Machine-learning estimates, not calculations

[estimated r2SCAN+rVV10] 4H SiC(11-20) on a FeP2(010) [Pnnm] substrate: interfacial work of separation = 3.07 J/m^2
[estimated r2SCAN+rVV10] CrB(021) [Cmcm] on a Nb3B2(110) [P4/mbm] substrate: interfacial work of separation = 6.33 J/m^2
[estimated r2SCAN+rVV10] InTe(100) [Fm-3m] on a Fe3O4(111) [Fd-3m] substrate: interfacial work of separation = 1.48 J/m^2
[estimated r2SCAN+rVV10] Ti(10-10) [P63/mmc] on a Mo5Si3(100) [I4/mcm] substrate: interfacial work of separation = 4.72 J/m^2
[estimated r2SCAN+rVV10] LaZn(110) [Pm-3m] on an InTe(111) [Fm-3m] substrate: interfacial work of separation = 1.88 J/m^2
[estimated r2SCAN+rVV10] Pm-3m HfRu(100) on R-3m SrSn2As2(0001): interfacial work of separation = 2.37 J/m^2
[estimated r2SCAN+rVV10] Nb3Sn(110) [Pm-3n] on a HfSi2(001) [Cmcm] substrate: interfacial work of separation = 4.15 J/m^2
[estimated r2SCAN+rVV10] Ni3Ge(100) [Pm-3m] on a K3OI(100) [Pm-3m] substrate (remark: this method failed a lab check: work of separation): interfacial work of separation = 1.59 J/m^2
[estimated r2SCAN+rVV10] Pt3Sn(111) on TiO2(001) (anatase structure) (remark: this method failed a lab check: a work of adhesion's change between two substrates): interfacial work of separation = 0.89 J/m^2
[estimated r2SCAN+rVV10] CuAlSe2(101) [I-42d] on a Mg3P2(110) [Ia-3] substrate: interfacial work of separation = 1.17 J/m^2
[estimated r2SCAN+rVV10] AuSn4(001) [Ccce] on a Nb4O5(201) [P42/nmc] substrate: interfacial work of separation = 1.22 J/m^2
[estimated r2SCAN+rVV10] Fd-3m LaPt2(110) on Pnma GdGaO3(001) (remark: this method failed a lab check: work of separation): interfacial work of separation = 2.13 J/m^2
[estimated r2SCAN+rVV10] NdTe(100) [Fm-3m] on a TiS2(0001) [P-3m1] substrate (remark: this method failed a lab check: work of separation): interfacial work of separation = 1.24 J/m^2
[estimated r2SCAN+rVV10] Fd-3m ZrW2(110) on P21/c Ba2TiO4(10-1) (remark: this method failed a lab check: work of separation): interfacial work of separation = 1.87 J/m^2
[estimated r2SCAN+rVV10] NbC(001) covered by TiAl(101) (remark: this method has passed no lab check, and failed one on pairs that react): interfacial work of separation = 2.8 J/m^2
[estimated r2SCAN+rVV10] Fm-3m TiC(100) on Cmc21 MoP2(010): interfacial work of separation = 1.75 J/m^2